ZrMoO4 (P21/c) by ML-r2SCAN+U => longitudinal acoustic velocity 7.81 km s⁻¹
Nb4Mn5Pt (P4/mmm) by ML-r2SCAN => spectral reflectance R(λ) at 450 nm 55.6 %
Ca6Ga4Cu4Ag3Sn (P-3c1) by ML-r2SCAN => electronic density of states N(EF) with SO coupling 0.394 per eV per atom
Mg28Ti3Co7SnAu7 (Amm2) by ML-r2SCAN => worst-axis resistivity scaling figure of merit ρ0 × λ 53 ×10⁻¹⁶ Ω m²
InAl2P2 (P4/mmm) by ML-r2SCAN => vib. free energy (200 K) 19.9 meV per atom
Hf2ZrAg (P4/mmm) by ML-r2SCAN => reflection dip wavelength λ_dip 442 nm
La2CoSb3 (P4/nmm) by ML-r2SCAN+rVV10 (remark: probably metallic, and in good metals electrons carry most of the heat) => minimum lattice thermal conductivity 0.528 W/m-K
Ga3Cd2SnCl9 (P-3m1) by ML-r2SCAN shifted to the HSE06 gap => linear absorption coefficient (direct transitions, 589 nm) 0.0 per μm
C7H6BFO2 (C2/m) by ML-r2SCAN => total IR intensity 4411 km/mol
Ag5GaBr8 (I-4m2) by ML-r2SCAN shifted to the HSE06 gap + spin-orbit coupling => linear absorption coefficient (direct transitions, 589 nm) 0.0 per μm
Ca3Rh2Ga4 (C2/m) by ML-r2SCAN => transverse sound velocity 2.32 km s⁻¹
cadmium hypophosphite (Cd(H2PO2)2) (C2/c) by ML-r2SCAN + spin-orbit coupling => spin-splitting parameter α of the valence band 0.0000 eV Å
ordered NaGa0.5In0.5Te2 (I-4) by ML-HSE06+D3 => estimated Eg (with SOC) 2.05 eV
CoPdTe4 (P2/m) by ML-r2SCAN+rVV10 => spin polarization of the current 22 %
ScIr6In5 (Cmmm) by ML-r2SCAN => minimum Drude plasma frequency over polarization directions 3.51 eV
Er2NiGe6 (Cmmm) by ML-r2SCAN => CIE 1976 lightness 80.4